According to ML-r2SCAN, Ga₃TiAsO₉ in No. 163 has a shear modulus of 116 GPa.